{"compound": "Co3AlSi8", "space_group": "Pm-3m, #221", "system": "silicon diffusing interstitially, path: the easiest", "method": "ML-r²SCAN on a learned potential's paths", "migration barrier [eV]": 1.55}
{"compound": "C8H9BrOS", "space_group": "P-1, #2", "system": "hydrogen diffusion via vacancies, ion charge: 3, path: the easiest", "method": "ML-r²SCAN on a learned potential's paths", "migration barrier [eV]": 0.64}
{"compound": "Si2HgBi2S2O5", "space_group": "P4/nmm", "system": "Bi migration by the vacancy mechanism, charge: 3, path: the easiest", "method": "ML-r²SCAN+rVV10 on a learned potential's paths", "migration barrier [eV]": 1.82}
{"compound": "Cs2Te (caesium telluride)", "space_group": "Pbcn, #60", "system": "tellurium diffusion via vacancies, ion charge: -2, path: the easiest", "method": "ML-HSE06 on a learned potential's paths", "migration barrier [eV]": 0.82}
{"compound": "ordered MnSn1.5Si0.5", "space_group": "Fd-3m, #227", "system": "tin diffusing interstitially, path: the easiest", "method": "ML-r²SCAN on a learned potential's paths", "migration barrier [eV]": 0.39}
{"compound": "chalcopyrite CdSiSb2", "system": "cadmium diffusing interstitially, ion charge: 2, path: the easiest", "method": "ML-r²SCAN on a learned potential's paths", "migration barrier [eV]": 0.28}
{"compound": "Si2Te", "space_group": "I4/mmm, #139", "system": "tellurium diffusion via vacancies, path: the easiest", "method": "ML-r²SCAN on a learned potential's paths", "migration barrier [eV]": 1.07}
{"compound": "CuZrTiSe4", "space_group": "Imma, #74", "system": "copper diffusing interstitially, path: the easiest", "method": "ML-r²SCAN on a learned potential's paths", "migration barrier [eV]": 0.16}
{"compound": "RbBi4Se7", "space_group": "C2/m", "system": "Se migration by the vacancy mechanism, charge: -2, path: the easiest", "method": "ML-r²SCAN+rVV10 on a learned potential's paths", "migration barrier [eV]": 0.75}
{"compound": "Zn2SnN4", "space_group": "P4122, #91", "system": "zinc diffusion via vacancies, ion charge: 2, path: the easiest", "method": "ML-HSE06 on a learned potential's paths", "migration barrier [eV]": 0.89}
{"compound": "PdRu7", "space_group": "P-6m2", "system": "Ru migration by the vacancy mechanism, path: the easiest", "method": "ML-r²SCAN on a learned potential's paths", "migration barrier [eV]": 2.04}
{"compound": "Pt (platinum)", "space_group": "P63/mmc, #194", "system": "platinum diffusion via vacancies, path: the easiest", "method": "ML-r²SCAN on a learned potential's paths", "migration barrier [eV]": 1.10}
{"compound": "YVO3", "space_group": "P21/c", "system": "O migration by the vacancy mechanism, charge: -2, path: the easiest", "method": "ML-r²SCAN+U on a learned potential's paths", "migration barrier [eV]": 0.65}
{"compound": "BaTiRu2O6", "space_group": "P4/mmm", "system": "O migration by the vacancy mechanism, path: the easiest", "method": "ML-r²SCAN+U on a learned potential's paths", "migration barrier [eV]": 1.70}
{"compound": "FeRhSb6", "space_group": "C2/m, #12", "system": "antimony diffusing interstitially, path: the easiest", "method": "ML-r²SCAN+rVV10 on a learned potential's paths", "migration barrier [eV]": 0.88}
{"compound": "CrS (chromium monosulfide)", "space_group": "Cmcm, #63", "system": "chromium diffusion via vacancies, path: the easiest", "method": "ML-r²SCAN+rVV10 on a learned potential's paths", "migration barrier [eV]": 1.04}
{"compound": "BaYO(AlO3)", "space_group": "Pnma, #62", "system": "barium diffusing interstitially, ion charge: 2, path: the easiest", "method": "ML-HSE06 on a learned potential's paths", "migration barrier [eV]": 0.72}
{"compound": "ZnIn2S4 (ZIS)", "space_group": "I-4, #82", "system": "zinc diffusion via vacancies, ion charge: 2, path: the easiest", "method": "ML-r²SCAN+rVV10 on a learned potential's paths", "migration barrier [eV]": 1.48}
{"compound": "C8H10N2O2", "space_group": "P21, #4", "system": "oxygen diffusion via vacancies, ion charge: -2, path: the easiest", "method": "ML-r²SCAN on a learned potential's paths", "migration barrier [eV]": 1.15}
{"compound": "C6H14ClNO5", "space_group": "P21, #4", "system": "oxygen diffusion via vacancies, ion charge: -2, path: the easiest", "method": "ML-HSE06 on a learned potential's paths", "migration barrier [eV]": 0.95}
{"compound": "BiZn2O2(NbO4)", "space_group": "Pnma", "system": "Zn migration by the interstitial mechanism, charge: 2, path: the easiest", "method": "ML-HSE06 on a learned potential's paths", "migration barrier [eV]": 0.61}
{"compound": "Sc2OSe2", "space_group": "P4/nmm", "system": "Sc migration by the interstitial mechanism, charge: 3, path: the easiest", "method": "ML-r²SCAN+rVV10 on a learned potential's paths", "migration barrier [eV]": 1.39}
{"compound": "Al2ZnCr4Ni2O12", "space_group": "F-43m, #216", "system": "oxygen diffusion via vacancies, ion charge: -2, path: the easiest", "method": "ML-HSE06 on a learned potential's paths", "migration barrier [eV]": 1.21}
{"compound": "K2Ra3Pt4O9", "space_group": "P21, #4", "system": "radium diffusion via vacancies, ion charge: 2, path: the easiest", "method": "ML-r²SCAN on a learned potential's paths", "migration barrier [eV]": 1.34}
{"compound": "Ba2PtSb3", "space_group": "Fmmm", "system": "Pt migration by the vacancy mechanism, path: the easiest", "method": "ML-r²SCAN on a learned potential's paths", "migration barrier [eV]": 1.70}
{"compound": "MgMnP2O7", "space_group": "P21/c, #14", "system": "magnesium diffusing interstitially, ion charge: 1, path: the easiest", "method": "ML-r²SCAN+U on a learned potential's paths", "migration barrier [eV]": 1.15}
{"compound": "Ta3C2As2", "space_group": "P-3m1, #164", "system": "carbon diffusion via vacancies, path: the easiest", "method": "ML-r²SCAN on a learned potential's paths", "migration barrier [eV]": 2.73}
{"compound": "Mg6Rh5", "space_group": "Immm, #71", "system": "rhodium diffusion via vacancies, path: the easiest", "method": "ML-r²SCAN on a learned potential's paths", "migration barrier [eV]": 1.82}
{"compound": "Sr2Bi2O5", "space_group": "Pnma", "system": "Sr migration by the vacancy mechanism, charge: 2, path: the easiest", "method": "ML-r²SCAN on a learned potential's paths", "migration barrier [eV]": 1.29}
{"compound": "RaMg14Sc14O36", "space_group": "I-4m2, #119", "system": "magnesium diffusion via vacancies, ion charge: 2, path: the easiest", "method": "ML-HSE06 on a learned potential's paths", "migration barrier [eV]": 1.56}
{"compound": "Pr2O3", "space_group": "Ia-3", "system": "Pr migration by the vacancy mechanism, charge: 3, path: the easiest", "method": "ML-r²SCAN on a learned potential's paths", "migration barrier [eV]": 2.37}
{"compound": "Cu2SnTe3", "space_group": "P-6c2, #188", "system": "tellurium diffusion via vacancies, path: the easiest", "method": "ML-r²SCAN on a learned potential's paths", "migration barrier [eV]": 0.83}